Machine-learning estimates, not calculations

Task: estimate the estimated HSE06 hybrid DFT result for the Te-P pair (TeGe–PGe) in Ge.
Answer: binding energy ((P_Ge-Te_Ge)•• formed from P_Ge• + Te_Ge•• + e⁻, isolated defects minus complex) -0.26 eV

Q: What does ML-estimated HSE06 hybrid DFT give for the O-Cu pair (O_i–Cu_i) in β-Ga2O3 [C2/m]?
A: The binding energy (Fermi energy at mid-gap, isolated defects minus complex) is 0.36 eV.

Q: What does ML-predicted HSE06 hybrid DFT give for interstitial vanadium complexed with interstitial H in Si?
A: The binding energy (neutral pair from neutral constituents, isolated defects minus complex) is 2.19 eV.

Q: What does ML-estimated HSE06 hybrid DFT give for the Co-Sr pair (Co_i–Sr_Zr) in m-ZrO2?
A: The binding energy (Fermi energy at the conduction band edge, isolated defects minus complex) is 0.11 eV.

Q: What does surrogate HSE06 hybrid DFT give for interstitial vanadium complexed with a Zn atom occupying a Si lattice site in zinc-blende SiC?
A: The binding energy ((Zn_Si-vanadium_i)× formed from Zn_Si′′ + vanadium_i••, isolated defects minus complex) is 2.94 eV.

Task: estimate the ML-estimated HSE06 hybrid DFT result for the Zn-Hf pair (ZnGa–HfGa) in GaN.
Answer: binding energy ((Hf_Ga-Zn_Ga)× formed from Hf_Ga• + Zn_Ga′, isolated defects minus complex) 0.57 eV

Task: estimate the ML-predicted HSE06 hybrid DFT result for the C-Al pair (C_i–Al_Sn) in rutile SnO2 [P4_2/mnm].
Answer: binding energy ((Al_Sn-C_i)••• formed from Al_Sn′ + C_i••••, isolated defects minus complex) 3.1 eV

Q: What does ML-HSE06 hybrid DFT give for the La-Ga pair (LaZr–GaO) in zircon-type ZrSiO4?
A: The binding energy ((Ga_O-La_Zr)′′ formed from Ga_O′ + La_Zr′, isolated defects minus complex) is -0.13 eV.